Machine-learning estimates, not calculations

Crystal & Method & Remark & W_sep [J/m2] \\
\hline
Ta4AlC3(0001) [P63/mmc]/BaO(100) [Fm-3m] interface & estimated r2SCAN+rVV10 & this method failed a lab check: work of separation & 1.13 \\
HfMo2(111) [Fd-3m]/MoS2(0001) [R3m] interface & estimated r2SCAN+rVV10 & this method failed a lab check: work of separation & 2.38 \\
CaAg(111) [Cmcm]/In(101) [I4/mmm] interface & estimated r2SCAN+rVV10 & - & 1.5 \\
Pmmn TaNi3(010) on Pm-3m TmIn3(110) & estimated r2SCAN+rVV10 & - & 3.57 \\
Pm-3m HoMg(110) on P-6m2 NbN(10-11) & estimated r2SCAN+rVV10 & - & 3.03 \\
Cu(111)/TiB(210) interface & estimated r2SCAN+rVV10 & this method has passed no lab check, and failed one on pairs that react & 3.39 \\
CdSe(110) [F-43m]/Mg3NF3(100) [Pm-3m] interface & estimated r2SCAN+rVV10 & - & 0.47 \\
Fd-3m Bi2Ir2O7(111) on R-3m KLaO2(0001) & estimated r2SCAN+rVV10 & this method failed a lab check: work of separation & 0.83 \\
Ti5Si3(0001) [P63/mcm]/Os(0001) [P63/mmc] interface & estimated r2SCAN+rVV10 & - & 5.24 \\
Co2Si(100) [Pnma]/Nb2B3(010) [Cmcm] interface & estimated r2SCAN+rVV10 & - & 5.75 \\
MoP(0001) [P-6m2]/YB2(10-10) [P6/mmm] interface & estimated r2SCAN+rVV10 & - & 6.55 \\
Li2ZrF6(10-10) [P-31m]/InNbO4(110) [P2/c] interface & estimated r2SCAN+rVV10 & - & 0.59 \\